{"compound": "trigonal Ni₈Al₂Si", "space_group": "P3̄m1, #164", "method": "ML-r²SCAN", "predicted E_gap [eV]": 0.00}